Estimates, from a fitted model

# ML-estimated E_g [eV]; ML-estimated atomic volume [Å³]; ML-estimated highest zone-centre phonon frequency [cm⁻¹]; ML-estimated thermal conductivity κ [W/(m K)]
Al0.97In0.03N is 5.65 10.6 773 41.4
Li2KSb is 1.49 26 337 2.96
CaNdO1.98S0.02Cl is 5.14 17.9 567 2.61
CdYRbTe3 is 1.81 35 177 0.81
NdNbSr2O6 is 3.88 14.6 755 1.82
TbCsSe2 is 2.93 32 179 1.58
GaCuSO is 2.22 15.2 635 3.09
Lu0.6Dy0.4VO4 is 3.63 13.1 907 6.5
BiCaBrO2 is 3.45 20 571 1.52
Ga0.74In1.26Se3 is 2.07 27 271 1.07
ZnTe6Cd5 is 1.61 33 173 2.33
P2MoSe6 is 1.35 24 528 4.65
Cd0.88Zn0.12Te is 1.59 33 170 2.47
Sn2As2S6 is 1.88 23 376 1.52
Sn0.3Pb0.7S is 0.77 26 166 0.69
AgScZrS4 (Imma) is 1.61 22 375 1.54